Machine-learning estimates, not calculations

Crystal & Method & Remark & Ideal work of separation [J m-2] \\
\hline
Pm-3m LaPd3(111) on Cmcm SrSn(010) & surrogate r2SCAN+rVV10 & - & 1.43 \\
gold(100) [Fm-3m]/indium monoselenide (0001) [P6_3/mmc] interface & surrogate r2SCAN+rVV10 & this method failed a lab check: work of separation & 0.61 \\
iron palladium (101) [P4/mmm]/rhodium(110) [Fm-3m] interface & surrogate r2SCAN+rVV10 & - & 3.82 \\
R-3m Bi(01-12) on Pm-3m NbO(100) & surrogate r2SCAN+rVV10 & - & 2.26 \\
V3B4(001) [Immm]/niobium arsenide (001) [I4_1md] interface & surrogate r2SCAN+rVV10 & - & 4.46 \\
beryllium(0001) [P6_3/mmc]/Mo3Ge(111) [Pm-3n] interface & surrogate r2SCAN+rVV10 & - & 3.94 \\
YNi2(111) [Fd-3m]/SrAg5(0001) [P6/mmm] interface & surrogate r2SCAN+rVV10 & - & 2.35 \\
TaRu(110) [P4/mmm]/palladium monogermanide (101) [Pnma] interface & surrogate r2SCAN+rVV10 & - & 3.9 \\
niobium triselenide (001) [P2_1/m]/InGaP2(112) [P-4m2] [zincblende (110)] interface & surrogate r2SCAN+rVV10 & this method failed a lab check: work of separation & 0.52 \\
Pm-3m SrTl(110) on Fm-3m PtIn2(110) & surrogate r2SCAN+rVV10 & - & 1.61 \\
C2/c ZrMo2O8(001) on F-43m InSb(110) & surrogate r2SCAN+rVV10 & - & 0.4 \\
ScRh3(110) [Pm-3m]/hafnium diboride (0001) [P6/mmm] interface & surrogate r2SCAN+rVV10 & - & 5.92 \\